Rough figures, taken from calculations and perturbed at random

Crystal; Space group; System; Functional; Remark; Result
4H-SiC; P63mc; Ga on Si's site next to Mg on Si's site; approximate HSE06; -; binding energy (positive if they attract) (Fermi level at the valence band's top) 0.62 eV
alpha-quartz silicon dioxide; -; As–Mg complex (As_Si–Mg_Si); approximate HSE06; "the host may rearrange around As_Si–Mg_Si(+2); the host may rearrange around Mg_Si(+1); a lower state of Mg_Si(+1) may be missing"; binding energy (positive if they attract) (As_Si(+1) + Mg_Si(+1) → As_Si–Mg_Si(+2)) 0.95 eV
zinc-blende GaSb; F-43m; Si on Sb's site next to Zn on Ga's site; approximate HSE06; -; binding energy (positive if they attract) (Si_Sb(-1) + Zn_Ga(-1) → Si_Sb–Zn_Ga(-2)) -0.17 eV
monoclinic HfO2; P21/c; Si on Hf's site next to a vacancy of Hf; approximate HSE06; Si_Hf–v_Hf can rearrange into a lower defect; binding energy (positive if they attract) (Si_Hf(0) + v_Hf(-3) → Si_Hf–v_Hf(-3)) 2.38 eV
monoclinic zirconium oxide; P2_1/c, No. 14; C–Si complex (C_O–Si_Zr); approximate HSE06; the host may rearrange around C_O(+4); binding energy (positive if they attract) (C_O(+4) + Si_Zr(0) → C_O–Si_Zr(+4)) 3.03 eV
hexagonal lanthanum(III) oxide; P-3m1, No. 164; Al–Si complex (Al_La–Si_La); approximate HSE06; -; binding energy (positive if they attract) (Al_La(0) + Si_La(+1) → Al_La–Si_La(+1)) -0.13 eV
InGaZnO4 (IGZO); P2/m, No. 10; N–F complex (N_O–F_i), atomically ordered alloy; approximate HSE06; "N_O–F_i can rearrange into a lower defect; F_i can rearrange into a lower defect"; binding energy (positive if they attract) (N_O(0) + F_i(-1) → N_O–F_i(-1)) 0.31 eV
bixbyite In2O3; Ia-3; N on O's site next to a vacancy of In; approximate HSE06; -; binding energy (positive if they attract) (between neutral defects) 3.9 eV
α-aluminium oxide; -; Ge–Ge complex (Ge_Al–Ge_Al); approximate HSE06; -; binding energy (positive if they attract) (between neutral defects) 0.99 eV
wurtzite BeO; P63mc; Li on Be's site next to a vacancy of Be; approximate HSE06; Li_Be–v_Be can rearrange into a lower defect; binding energy (positive if they attract) (Li_Be(-1) + v_Be(+1) → Li_Be–v_Be(0)) 0.7 eV
GaN (gallium(III) nitride); -; Sn–Sn complex (Sn_Ga–Sn_Ga); approximate HSE06; -; binding energy (positive if they attract) (Sn_Ga(+1) + Sn_Ga(+1) + e⁻ → Sn_Ga–Sn_Ga(+1)) -0.6 eV
alpha-SnO; P4/nmm; Y on Sn's site next to a vacancy of Sn; approximate HSE06; -; binding energy (positive if they attract) (between neutral defects) 1.01 eV
ZnO (zinc(II) oxide); -; Ag–S complex (Ag_Zn–S_O); approximate HSE06; -; binding energy (positive if they attract) (Ag_Zn(0) + S_O(0) → Ag_Zn–S_O(0)) 0.6 eV
HfZrO4 (HZO); Pc, No. 7; Sr–W complex (Sr_Hf–W_Hf), atomically ordered alloy; approximate HSE06; -; binding energy (positive if they attract) (Sr_Hf(-2) + W_Hf(+1) → Sr_Hf–W_Hf(-1)) -0.07 eV
β-Ga2O3; C2/m; Ca on Ga's site next to N on O's site; approximate HSE06; "Ca_Ga–N_O(+1) has rearranged away from the named sites; the host may rearrange around Ca_Ga–N_O(+1)"; binding energy (positive if they attract) (Ca_Ga(-1) + N_O(+2) → Ca_Ga–N_O(+1)) 1.03 eV
diamond cubic Si; Fd-3m; P on Si's site next to P on Si's site; approximate HSE06; -; binding energy (positive if they attract) (Fermi level at the valence band's top) -0.71 eV